Estimated by a model fitted to DFT

diamond cubic elemental silicon, (Au_Si–Pt_Si) defect complex / ML-estimated HSE / complex binding energy ((Au_Si–Pt_Si)[0] from Au_Si[0] + Pt_Si[0], energy cost of separating the pair): 1.48 eV
beta-Ga2O3 (C2/m), Li on Ga's site next to Mo on Ga's site / ML-HSE / complex binding energy ((Li_Ga–Mo_Ga)[1+] from Li_Ga[1-] + Mo_Ga[2+], energy cost of separating the pair): 2.23 eV
zinc-blende GaAs (F-43m), C on Ga's site next to Cu on Ga's site / ML-estimated HSE / complex binding energy (Fermi energy at the valence band edge, energy cost of separating the pair): 0.37 eV
cubic gallium monophosphide, Li substituting for Ga adjacent to a vanadium interstitial / ML-HSE / complex binding energy (neutral pair from neutral constituents, energy cost of separating the pair): 3.85 eV